The Hᵢ defect in platinum indium selenide PtIn₂Se₅ (I4̄m2) (at the allowed chemical potentials that minimize its formation energy) was studied in ML-r²SCAN+rVV10 with HSE06 band edges (remark: further charges may be stable), where its defect formation enthalpy with the Fermi energy at midgap equals 0.91 eV.